At the ML-r2SCAN+rVV10 level, C₉H₇ClP₂F₂ (P2₁) shows a pressure derivative of the band gap of -111 meV/GPa.

At the ML-r2SCAN+rVV10 level, C₁₄H₂₀CoN₁₈Se₂ (P1̄) shows a pressure derivative of the band gap of -18 meV/GPa.

According to ML-r2SCAN+rVV10, PdMoO₄ (Cc) has a pressure derivative of the band gap of -17 meV/GPa.

At the ML-r2SCAN+U level, Rh₂NiO₄ (Pna2₁) shows a pressure derivative of the band gap of 3 meV/GPa.

At the ML-r2SCAN+U level, Sr₂Fe₃O₈ (P1̄) shows a pressure derivative of the band gap of -4 meV/GPa.

At the ML-r2SCAN+U level, V₂Cr₃Ag₅F₁₈ (C2) shows a pressure derivative of the band gap of -3 meV/GPa.

At the ML-DFT-r2SCAN level, AcIrO₃ (Pnma) shows a pressure derivative of the band gap of 10 meV/GPa.

According to ML-DFT-r2SCAN, Ba₂PN₃ (Cmcm) has a pressure derivative of the band gap of 6 meV/GPa.

According to ML-DFT-r2SCAN, barium tartrate (P2₁2₁2₁) has a pressure derivative of the band gap of -12 meV/GPa.

At the ML-DFT-r2SCAN level, Er₂AlO₃N (I4mm) (remark: 4f levels left out) shows a pressure derivative of the band gap of -1 meV/GPa.

According to ML-DFT-r2SCAN, LiRhS2 (P21/m) has a pressure derivative of the band gap of -2 meV/GPa.

According to ML-DFT-r2SCAN, Lu₂Mg₂O₅ (Cmcm) has a pressure derivative of the band gap of 27 meV/GPa.

According to ML-r2SCAN+U, CaCoF₆ (P1̄) has a pressure derivative of the band gap of -35 meV/GPa.

According to ML-DFT-r2SCAN, KVO(TeO4)2 (P212121) has a pressure derivative of the band gap of 21 meV/GPa.

At the ML-DFT-r2SCAN level, Si₂Ag₉Bi₂NO₁₄ (P1) shows a pressure derivative of the band gap of -9 meV/GPa.

At the ML-r2SCAN+U level, AlNbO₃ (Pnma) shows a pressure derivative of the band gap of 2 meV/GPa.